Output of a DFT surrogate for known or invented materials:

When triclinic Nb<sub>2</sub>Bi<sub>3</sub>Ru<sub>4</sub>O<sub>15</sub> [P-1, no. 2] is calculated with ML-PBEsol with spin–orbit coupling, the intrinsic resistivity at 300 K is 94 micro-ohm cm.

We ran ML-PBEsol on hexagonal Mn<sub>2</sub>Ni<sub>5</sub>Rh<sub>6</sub>W<sub>3</sub> [P-6, no. 174] and found that its intrinsic resistivity at 300 K is 57 micro-ohm cm.